These calculated values have been blurred a little, so none is exact

4H-SiC, Sc_Si-H_i complex; approximate HSE06 (remark: at or just beyond a band edge in HSE06); thermodynamic +1/0 level above the valence band: -0.27 eV